Neural-network predictions for possibly hypothetical materials (not calculations).

compound; symmetry; case; theory; remark; result
AlTi2V2N3 (aluminum titanium vanadium nitride); P63/mmc; -; ML-r2SCAN; -; estimated band gap Eg 0.00 eV
Pb6LaO7Cl; Cmcm; -; ML-HSE06; -; estimated band gap Eg 2.79 eV
(10-11) ZnIn3GaP4S surface; R3m; -; ML-r²SCAN+rVV10; -; ionization potential (IP) 5.40 eV
InAl2As3 (indium aluminum arsenide); Cmc21; -; ML-HSE06; -; estimated band gap Eg 2.06 eV
YScRh6; P-3m1; -; ML-r2SCAN; -; ΔEf -0.58 eV per atom
Li3In4AgTe8; P-4m2; -; ML-r²SCAN+rVV10; -; effective mass (holes) 0.74 m_0
Ru3Ta deposited on amorphous ZrO2; -; -; ML-r2SCAN; "a learned potential made the glass; this method failed a lab check"; Φm,eff 4.28 eV
KIn4AlTe8 (potassium indium aluminum telluride); P-42m; -; ML-r²SCAN and r²SCAN+rVV10; -; high-frequency dielectric constant 7.78
RhPSe; Pmn21; -; ML-r2SCAN; -; bulk modulus B 149 GPa
In2Ni4Pd2C (indium nickel palladium carbide); C2; (30-1)-oriented surface; ML-r2SCAN; -; vacuum work function 4.67 eV
Tl4TiO4 (thallium titanium oxide); P-1; -; ML-HSE06; -; estimated band gap Eg 2.40 eV
Si0.75Ge0.125Sn0.125/Si heterojunction grown on Si(001); -; -; ML-HSE06+SOC; this method failed a lab check; band offset VBM(Si0.75Ge0.125Sn0.125) − VBM(Si) 0.61 eV